Output of a DFT surrogate for real and hypothetical materials (not simulated directly).

trigonal Ag3ZnGa6 (space group No. 164) / ML-DFT (r2SCAN) / estimated band gap E_g 0.00 eV
orthorhombic Lu3Mn30Cr3O41 (space group No. 69) / ML-DFT (r2SCAN) / estimated band gap E_g 0.34 eV
monoclinic Cs2Sc2US6 (space group No. 12) / ML-r²SCAN+rVV10 / estimated band gap E_g 0.76 eV
monoclinic NaScZrTeSe6 (space group No. 5) / ML-r²SCAN+rVV10 / estimated band gap E_g 1.25 eV